Estimated by a model fitted to DFT

Crystal & Symmetry & Case & Functional & Migration barrier [eV] \\
\hline
zincblende zinc(II) sulfide & F4̄3m & Va_Zn-mediated Hf_Zn diffusion, neutral & ML-predicted r²SCAN & 1.65 \\
MgO & Fm-3m & Nb migration by the vacancy mechanism, rock-salt, on Mg's site, paired with a vacancy of Mg, charge -1 & ML-predicted r²SCAN & 3.18 \\